Learned estimates of DFT results (not simulated directly)

With ML-DFT (r2SCAN), we obtain for CaV₂O₆ (C2/m) a hole mass of 4 m_e.
With ML-r²SCAN+rVV10, we obtain for La₄Cr₃Sb₉O₂₄ (Pnma) a hole mass of 12 m_e.
Calculations on Fr₂AgBiCl₆ (Fm3̄m) with ML-r²SCAN+rVV10 yield a hole mass of 0.5 m_e.
With ML-DFT (r2SCAN), we obtain for Ca2GaP4 (P21/c) a hole mass of 0.8 m_e.
With ML-r²SCAN+rVV10, we obtain for Fr₂AgAmCl₆ (Fm3̄m) a hole mass of 2.1 m_e.
Calculations on K₄UO₅ (I4/m) with ML-DFT (r2SCAN) yield a hole mass of 7 m_e.
Calculations on Tb₃O₂(SeO₃)₂Cl (Pnma) with ML-DFT (r2SCAN) yield a hole mass of 3 m_e.
With ML-r²SCAN+rVV10, we obtain for Eu₄Mg₄Sb₄Cl₃F (Cc) a hole mass of 14 m_e.
With ML-DFT (r2SCAN), we obtain for Mg4N2ClF (R-3m) a hole mass of 3.0 m_e.
Calculations on V₃Si₂O₅(OH)₄ (P31m) with ML-r²SCAN+U+rVV10 yield a hole mass of 10 m_e.
Calculations on ordered Rb₀.₅K₀.₅CuCl₂ (I222) with ML-r²SCAN+rVV10 yield a hole mass of 1.8 m_e.
Calculations on Tl₂MoBr₅Cl (C2) with ML-r²SCAN+U+rVV10 yield a hole mass of 1.5 m_e.
Calculations on Sr₃Si₃Te₅Pb₄O₃₀ (Fm3̄m) with ML-DFT (r2SCAN) yield a hole mass of 2.7 m_e.
With ML-r²SCAN+rVV10, we obtain for Zr2P4O11F6 (C2/m) a hole mass of 7 m_e.
With ML-r²SCAN+rVV10, we obtain for H₁₂C₆N₇ (I4/mmm) a hole mass of 5 m_e.
Calculations on CsK₂Mg₂F₇ (I4/mmm) with ML-DFT (r2SCAN) yield a hole mass of 8 m_e.
Calculations on V₃InO₆ (Pnma) with ML-r²SCAN+U yield a hole mass of 7 m_e.
With ML-r²SCAN+rVV10, we obtain for C₁₄H₁₇Cl₃O₄S (P1̄) a hole mass of 12 m_e.
Calculations on K6C7N4O4 (P-3m1) with ML-r²SCAN+rVV10 yield a hole mass of 15 m_e.
With ML-DFT (r2SCAN), we obtain for Rb₃AsO₄ (P6₃) a hole mass of 17 m_e.
With ML-DFT (r2SCAN), we obtain for Sr3TiO5 (I4/mcm) a hole mass of 1.6 m_e.
Calculations on Bi₂Cr₅O₁₈ (C2) with ML-r²SCAN+rVV10 yield a hole mass of 8 m_e.
With ML-r²SCAN+rVV10, without spin-orbit coupling, averaged at 300 K, over all directions, we obtain for Na6MgTe4 (P42/nmc) a mean hole mass of 1.7 mₑ.
Calculations on KNa2Bi3Te3O18 (P312) with ML-DFT (r2SCAN) yield a hole mass of 9 m_e.
With ML-r²SCAN+U, we obtain for Ra₂NiPuO₆ (P4/nmm) a hole mass of 4 m_e.
With ML-r²SCAN+rVV10, we obtain for SrCu₂SnSe₃S (P1) a hole mass of 0.8 m_e.
With ML-r²SCAN+U+rVV10, we obtain for CsAsNiCl₆ (P312) a hole mass of 14 m_e.
With ML-DFT (r2SCAN), we obtain for Sr₂Fe₂STe₂F₂ (R32) a hole mass of 3.2 m_e.
Calculations on C₁₁H₁₂O₇S (P2₁/m) with ML-DFT (r2SCAN) yield a hole mass of 8 m_e.
With ML-DFT (r2SCAN), we obtain for AuScOSe (P222₁) a hole mass of 0.9 m_e.
With ML-r²SCAN+rVV10, we obtain for Sr₂PO₃N (Pnma) a hole mass of 1.6 m_e.
With ML-DFT (r2SCAN), we obtain for Ni3CoFeRuO8 (R3m) a hole mass of 3 m_e.